Estimates, from a fitted model

# ML-estimated forbidden gap [eV]; ML-estimated compression modulus [GPa]
CoBi12O20, 2.51 61
Al0.5Ga0.5As0.559Sb0.441, 1.41 67
Pb0.2Cd0.8S, 2.04 56
Ag2CaSiS4, 2.28 54
CsPbBr2Cl, 2.48 17
Cs3Se4, 1.44 15
CsYHg0.7Zn0.3Se3, 2.43 29
Lu7NaS11, 2.68 75
NP, 2.74 59
Cs2.85Tl0.15Ta2AsSe11 (Cc, no. 9), 1.43 17
NaCsTe, 2.80 15
Ni2CrAs4I2O18, 2.62 54
LiSe12, 1.69 18
Ca2CoAg2Se2O2, 1.58 68
Mn0.51Zn0.49SiN2, 3.77 200
TeMo3S7I6, 1.27 15